Estimates, from a fitted model

For each compound: ML-estimated volume per atom [Å³]; ML-estimated Debye temperature [K]
Tm2BeB4O10: 9.4, 611